Rough figures, taken from calculations and perturbed at random.

The E_bind (positive = bound) for Fermi level in the middle of the gap obtained with approximate HSE06 for F on O's site next to F on O's site in beta-Ga2O3 (C2/m) is about -0.31 eV.
The table lists the approximate HSE06 E_bind (positive = bound) for Fermi level at the valence band maximum for the Fᵢ–Ca_{Ga} center in alpha-GaN (remark: Ca_Ga–F_i(+1) can rearrange into a lower defect; Ca_Ga–F_i can rearrange into a lower defect; F_i can rearrange into a lower defect) as about 1.2 eV.
The approximate r2SCAN functional places the E_bind (positive = bound) for N_{O}× + Nb_{Sn}• ⇌ (N_{O}–Nb_{Sn})• for N on O's site next to Nb on Sn's site in rutile SnO2 (P42/mnm) at about -0.2 eV.
Evaluating the E_bind (positive = bound) for V_{O}•• + Hᵢ• ⇌ (V_{O}–Hᵢ)••• for the Hᵢ–V_{O} center in tetragonal GeO₂ with approximate PBE0 gives about -1.01 eV.
